Calculated results with some random noise added

crystal & symmetry & case & theory & result \\
\hline
HfO2 & Pca21, no. 29 & Al–vacancy defect pair (Al_Hf–V_O) & approximate HSE06 & binding energy (positive if they attract) (Al_Hf(-1) + v_O(+1) → Al_Hf–v_O(0)) 0.87 eV \\
w-AlN & - & Li–S defect pair (Li_Al–S_N) & approximate HSE06 & binding energy (positive if they attract) (Fermi level at the conduction band's bottom) 1.29 eV \\
4H-SiC & P63mc, no. 186 & F–vacancy defect pair (F_C–V_Si) & approximate HSE06 & transition level above valence band (-1/-2) 2.89 eV \\